Properties predicted by machine learning (not calculations).

tetragonal NiPd2Pt5 (No. 139) by ML-r²SCAN -> plasma energy ħω_p 5.6 eV
columbite-type CaNb2O6(010)/AgBSe2(110) (I-42d) heterojunction by ML-r2SCAN+rVV10 with HSE06 band edges -> valence band offset (CaNb2O6 relative to AgBSe2) -3.3 eV